Rough figures, taken from calculations and perturbed at random.

Modelling diffusion of the $\mathrm{Mg_{Ga}}$-$\mathrm{v_{Ga}}$ complex in GaSb (4- charge state) (remark: The guest and the vacancy have formal charges of one sign, so they may repel, and be kept together only by the definition; In r2SCAN a form with the empty site further from the guest, or the host further rearranged, lies up to 0.1 eV below the lowest compact form; The r2SCAN search in 128 sites also met a path whose top is at only about 1.6 eV) with approximate DFT-r2SCAN, one finds that the barrier to long-range migration in three dimensions is 2.42 eV.
Q: What is the approximate DFT-r2SCAN energy difference ΔE (substitutional site in the 3rd Si atomic plane minus main interfacial site) for the Si$_{0.75}$Ge$_{0.25}$/Si(001) heterojunction with S on an interfacial Ge or Si site (1.69×10¹⁴ per cm²) (remark: the alloy is an ordered stand-in)? A: 0.05 eV.
[approximate DFT-HSE06] The binding energy of the complex for neutral defects (> 0 is attractive) for the Au-Si pair ($\mathrm{Au_{Si}}$–$\mathrm{Si_{i}}$) in Si (remark: Au_Si–Si_i(0) has rearranged away from the named sites) is about 2.89 eV.
The approximate DFT-r2SCAN prediction for the migration energy barrier along the [0 0 1] direction of interstitial Pd diffusion in GeO$_2$ (P3$_1$21, α-quartz, 2+ charge state) is about 0.7 eV.
The binding energy of the complex for neutral defects (> 0 is attractive) that approximate DFT-HSE06 assigns to the Ge-F pair ($\mathrm{Ge_{Si}}$–$\mathrm{F_{i}}$) in α-quartz SiO$_2$ (P3$_2$21) (remark: Ge_Si–F_i can rearrange into a lower defect; F_i can rearrange into a lower defect) is about -0.17 eV.
For a-HfSiO$_4$ with a largely disordered Ca$_3$Mo metal gate, with 7 interfacial O atoms per nm² (remark: a learned potential made the glass), we find the approximate DFT-r2SCAN work of separation W$_{sep}$ without relaxation to be 2.43 J/m².
The approximate DFT-r2SCAN functional places the metastable (2-/1-) defect level above the top of the valence band for the Al-Cu pair ($\mathrm{Al_{Hf}}$–$\mathrm{Cu_{i}}$) in monoclinic HfO$_2$ at 4.10 eV.
Applied to the Mg-Ti pair (MgHf–TiHf) in HfZrO$_4$ (Pc, an ordered alloy), approximate PBE0 gives the (3-/2-) defect level above the top of the valence band as about 4.2 eV.
We report the approximate DFT-r2SCAN peak energy of the highest guest-atom jump for Zn migration by the vacancy mechanism in TaN (P-6m2, WC-type, on Ta's site, paired with a vacancy of Ta) as 1.25 eV.
